These calculated values have been blurred a little, so none is exact

silicon, Ga on Si's site next to Pt on Si's site by approximate HSE06 → E(+1/0) − E_VBM 0.48 eV
zinc-blende GaAs, As_Ga-N_As complex by approximate HSE06 (remark: at or just beyond a band edge in HSE06) → transition level above valence band (+1/0) -0.63 eV
bixbyite Sc2O3, complex of the N-on-O substitution and a single O vacancy at nearest-neighbour separation by approximate HSE06 (remark: at or just beyond a band edge in HSE06) → thermodynamic charge transition level (-1/-2) from the valence band 6.02 eV
monoclinic ZrO2, nearest-neighbor pair of substitutional gallium on the zirconium sublattice and a Ca_Zr substitution by approximate HSE06 (remark: the host may rearrange around Ca_Zr–Ga_Zr(-1)) → -1/-3 charge-state transition energy above the VBM 2 eV
HfZrO4 [Pc], Mg_Hf substitution next to tungsten at a hafnium site, an ordered alloy by approximate HSE06 → ε(0/-1) referenced to the valence band edge 3.26 eV
fluorite CaF2, interstitial F by approximate HSE06 (remark: the host may rearrange around F_i(+1)) → +1/0 ionization level above the VBM 0.43 eV
wurtzite GaN [P63mc], P on N's site next to a vacancy of N by approximate HSE06 → 0/-1 level relative to the VBM 2.74 eV
α-quartz SiO2, Ga on Si's site next to interstitial Na by approximate HSE06 → ε(+1/0) − E_V 0.25 eV
monoclinic HfO2 [P21/c], nearest-neighbor pair of indium in place of one hafnium atom and an indium atom occupying a hafnium site by approximate HSE06 → ε(0/-2) above the valence band maximum 0.94 eV
sapphire (Al2O3), Mg-on-Al substitution adjacent to C occupying one O site by approximate HSE06 → transition level for 0/-1 relative to the VBM 3.45 eV
cubic ZnSe, selenium vacancy beside a Cl_Se substitution by approximate HSE06 (remark: the host may rearrange around Cl_Se–v_Se(+1)) → thermodynamic +3/+1 level above the valence band 1.54 eV
4H-SiC, nearest-neighbour configuration of substitutional Mg on the Si site and a single Mg atom replacing Si by approximate HSE06 (remark: Mg_Si–Mg_Si can rearrange into a lower defect) → (-1/-2) level measured from the valence band maximum 1.01 eV